# Predictions of a model fitted to DFT for known or invented materials

| Formula | Symmetry | Method | Remark | ω_max(Γ) [1/cm] |
|---|---|---|---|---|
| Si7Sb4OsRu7 | P213, cubic | ML-r²SCAN | without LO-TO splitting | 417 |